Values estimated by a neural network for possibly hypothetical materials (not calculations).

Calculations on Ag₂SnAsTe₄ (space group P2/m) with ML-HSE06 yield a predicted energy gap of 0.00 eV.

With ML-HSE06, we obtain for BaCaSi₈O₁₈ (space group P2₁) a predicted energy gap of 6.65 eV.

Calculations on a N_Se center in MgSe₂ (space group Pa-3) with ML-HSE06 (remark: further charges may be stable) yield an acceptor ionization energy (0/−1) of 0.54 eV.

With ML-r2SCAN, we obtain for the (111) surface plane of half-Heusler NiZnSb a ΔE_C* (r2SCAN) of 3.74 eV.

Calculations on PbMgAc4S8 (space group F-43m) with ML-r²SCAN, without spin-orbit coupling, over all directions yield a me* of 0.73 m_e.

Calculations on Rh(111) in contact with CeO₂(110) with ML-r²SCAN+rVV10 with HSE06 band edges yield a barrier height ΦBn of 1.01 eV.

With ML-r2SCAN, we obtain for Ti2MnTePd2Al2 (space group Pmmm) a predicted energy gap of 0.00 eV.

With ML-r2SCAN, we obtain for the (110) surface plane of Fe₂Ga₁₃RhO₂₄ (space group P-1) an ionization potential (IP) of 5.61 eV.

With ML-r²SCAN+rVV10, we obtain for (C₄N₄Ge₄Cl₂)(PF₆) (space group P-43n) a ΔHf of -0.95 eV/atom.

With ML-r2SCAN, we obtain for the (01-1) surface plane of Ti₉Mn₂Cr₃Cu₂Rh₁₀ (space group P-1) a surface energy of 2.23 J/m^2.

Calculations on the (131) surface plane of TaHf₂N (space group C222₁) with ML-r2SCAN yield a surface energy of 2.46 J/m^2.

With ML-r2SCAN, we obtain for RhNi₂Ga₂ (space group I4/mmm) a plasma frequency of 4.78 eV.